Surrogate-model predictions

- anti-ThCr2Si2-type Gd$_2$BiO$_2$ (001)/stannite-type Cu$_2$CdGeTe$_4$ (001) interface: ML-predicted r2SCAN+rVV10 (remark: this method failed a lab check: work of separation) work of separation W$_{sep}$ 2.22 J/m²
- cubic scandium antimonide (100)/perovskite Ti$_3$AlN (111) interface: ML-predicted r2SCAN+rVV10 work of separation W$_{sep}$ 2.31 J/m²
- cubic hafnium oxide (111)/silicon carbide (111)A [F$\bar{4}$3m] interface: ML-predicted r2SCAN+rVV10 work of separation W$_{sep}$ 2.46 J/m²
- oP$_{10}$-CrB$_4$ (101)/tetragonal copper cadmium tin sulfide (001) interface: ML-predicted r2SCAN+rVV10 (remark: this method failed a lab check: work of separation) work of separation W$_{sep}$ 1.18 J/m²
- Cu3Au-type HfIr$_3$ (100)/orthorhombic BaB$_2$Se$_6$ (001) interface: ML-predicted r2SCAN+rVV10 (remark: this method failed a lab check: work of separation) work of separation W$_{sep}$ 2.44 J/m²
- P63/m Nb3S4(10-10) on P-3m1 HfTe2(0001): ML-predicted r2SCAN+rVV10 work of separation W$_{sep}$ 0.94 J/m²
- bct indium (001)/chalcopyrite copper indium telluride (110) interface: ML-predicted r2SCAN+rVV10 (remark: this method failed a lab check: work of separation) work of separation W$_{sep}$ 0.61 J/m²
- R-3m LiPb(10-11) on Fm-3m Co(111): ML-predicted r2SCAN+rVV10 work of separation W$_{sep}$ 2.15 J/m²
- cubic AuZn (110)/cubic LaMg$_2$ (110) interface: ML-predicted r2SCAN+rVV10 work of separation W$_{sep}$ 2.6 J/m²
- hexagonal SrPd$_5$ (0001)/cubic zinc sulfide (110) interface: ML-predicted r2SCAN+rVV10 (remark: this method failed a lab check: work of separation) work of separation W$_{sep}$ 1.5 J/m²
- monoclinic tantalum trisulfide (10$\bar{1}$)/rhombohedral yttrium oxyfluoride (0001) interface: ML-predicted r2SCAN+rVV10 (remark: this method failed a lab check: work of separation) work of separation W$_{sep}$ 0.25 J/m²
- cubic SrMg (100)/cubic ScPtSb (100) interface: ML-predicted r2SCAN+rVV10 (remark: this method failed a lab check: work of separation) work of separation W$_{sep}$ 1.74 J/m²
- tetragonal tungsten monoboride (112)/orthorhombic zirconium digermanide (010) interface: ML-predicted r2SCAN+rVV10 work of separation W$_{sep}$ 3.3 J/m²
- orthorhombic yttrium monosilicide (010)/enargite-type copper selenophosphate (010) interface: ML-predicted r2SCAN+rVV10 (remark: this method failed a lab check: work of separation) work of separation W$_{sep}$ 2.28 J/m²
- scandium (0001)/C49-type zirconium disilicide (001) stack: ML-predicted r2SCAN+rVV10 (remark: this method has passed no lab check, and failed one on pairs that react) work of separation W$_{sep}$ 3.1 J/m²
- hexagonal nickel antimonide (10$\bar{1}$1)/full-Heusler Co$_2$FeAl (100) interface: ML-predicted r2SCAN+rVV10 work of separation W$_{sep}$ 3.68 J/m²